Surrogate-model predictions

estimated r2SCAN+rVV10 predicts that Mg(0001) on YVO4(100) (zircon structure) (remark: this method failed a lab check: a work of adhesion's change between two substrates) has an interface separation energy of 0.75 J m⁻².

estimated r2SCAN+rVV10 gives α2-Ti3Al(0001) with a cubic YZn(111) overlayer a work of separation per unit area of 2.97 J m⁻².

estimated r2SCAN+rVV10 predicts that orthorhombic Pd3Te2(010) with a hexagonal Ti(10-11) overlayer has a work of separation per unit area of 3.71 J m⁻².

estimated r2SCAN+rVV10 predicts that Pt(111) on CoSi(110) (FeSi structure) (remark: this method has passed no lab check, and failed one on pairs that react) has an interface separation energy of 3.97 J m⁻².

estimated r2SCAN+rVV10 predicts that pyrochlore Ca2Nb2O7(110) with a B2 YAg(100) overlayer (remark: this method failed a lab check: work of separation) has a work of separation per unit area of 1.64 J m⁻².

estimated r2SCAN+rVV10 gives rhombohedral NaErS2(0001) with a tetragonal Bi2O2Te(112) overlayer a work of separation per unit area of 0.62 J m⁻².

estimated r2SCAN+rVV10 gives TaN-terminated Ta2N(11−21) covered by Cu(001) (remark: this method has passed no lab check, and failed one on pairs that react) an interface separation energy of 3.36 J m⁻².

estimated r2SCAN+rVV10 predicts that cubic LiZn(100) with a fcc Th(110) overlayer has a work of separation per unit area of 1.71 J m⁻².

estimated r2SCAN+rVV10 gives monoclinic Ca3V2O8(11-2) with a body-centered tetragonal In(101) overlayer (remark: this method failed a lab check: work of separation) a work of separation per unit area of 0.51 J m⁻².

estimated r2SCAN+rVV10 predicts that orthorhombic SrCO3(101) with a tetragonal BaO2(001) overlayer has a work of separation per unit area of 0.46 J m⁻².

estimated r2SCAN+rVV10 gives P63mc CdBr2(0001) [4H polytype] on Pbcn MgTe2O5(010) a work of separation per unit area of 0.22 J m⁻².

estimated r2SCAN+rVV10 gives trigonal SnS2(0001) with a hexagonal Ru7B3(0001) overlayer (remark: this method failed a lab check: work of separation) a work of separation per unit area of 3.02 J m⁻².

estimated r2SCAN+rVV10 predicts that HfSi(111) covered by Ba(110) (remark: this method has passed no lab check, and failed one on pairs that react) has an interface separation energy of 1.59 J m⁻².

estimated r2SCAN+rVV10 gives orthorhombic Si2N2O(010) with a trirutile MgSb2O6(100) overlayer a work of separation per unit area of 3.18 J m⁻².

estimated r2SCAN+rVV10 predicts that Fm-3m DyH2(110) on Pbcn V2C(110) has a work of separation per unit area of 3.04 J m⁻².

estimated r2SCAN+rVV10 gives tetragonal Ga2AsP(100) [zincblende (110)] with a hexagonal Zr5Ge3(10-10) overlayer (remark: this method failed a lab check: work of separation) a work of separation per unit area of 2.6 J m⁻².

estimated r2SCAN+rVV10 predicts that fcc Al(111) with a tetragonal Mo2B(101) overlayer has a work of separation per unit area of 3.82 J m⁻².

estimated r2SCAN+rVV10 predicts that hexagonal PrBr3(11-20) with a cubic MgSe2(100) overlayer has a work of separation per unit area of 0.22 J m⁻².

estimated r2SCAN+rVV10 predicts that tetragonal PrOCl(001) with a cubic IrP3(100) overlayer has a work of separation per unit area of 0.34 J m⁻².

estimated r2SCAN+rVV10 predicts that rutile IrO2(100) with a body-centered tetragonal In(101) overlayer has a work of separation per unit area of 2.24 J m⁻².

estimated r2SCAN+rVV10 gives P63/mmc Hf(0001) on C2/m TaTe2(20-1) a work of separation per unit area of 1.9 J m⁻².

estimated r2SCAN+rVV10 gives orthorhombic YGe(010) with a TaN(10-11) (P-62m) overlayer a work of separation per unit area of 2.52 J m⁻².

estimated r2SCAN+rVV10 gives α-Ga(100) with a hexagonal TaS2(0001) overlayer a work of separation per unit area of 0.84 J m⁻².

estimated r2SCAN+rVV10 gives tetragonal TiGa3(001) with a L12 ScRh3(100) overlayer a work of separation per unit area of 5.65 J m⁻².

estimated r2SCAN+rVV10 gives fcc Cu(100) with a hexagonal YCu5(0001) overlayer a work of separation per unit area of 3.46 J m⁻².

estimated r2SCAN+rVV10 predicts that cubic NiAl(110) with a hexagonal Cd(10-10) overlayer has a work of separation per unit area of 1.91 J m⁻².

estimated r2SCAN+rVV10 predicts that bcc Cr(110) with an orthorhombic YGe3(010) overlayer has a work of separation per unit area of 3.49 J m⁻².

estimated r2SCAN+rVV10 predicts that orthorhombic GeAsSe(001) with an orthorhombic Ru2Si(001) overlayer (remark: this method failed a lab check: work of separation) has a work of separation per unit area of 1.47 J m⁻².

estimated r2SCAN+rVV10 predicts that P213 CoSi(110) on Fm-3m Ir(100) has a work of separation per unit area of 4.65 J m⁻².

estimated r2SCAN+rVV10 gives cubic K2SnCl6(110) with a hexagonal CrSb(10-10) overlayer (remark: this method failed a lab check: work of separation) a work of separation per unit area of 0.66 J m⁻².

estimated r2SCAN+rVV10 gives orthorhombic NiSi(011) with a hexagonal Be(0001) overlayer a work of separation per unit area of 2.6 J m⁻².

estimated r2SCAN+rVV10 gives trigonal SrMg2N2(0001) with a rhombohedral CaCN2(01-12) overlayer a work of separation per unit area of 0.76 J m⁻².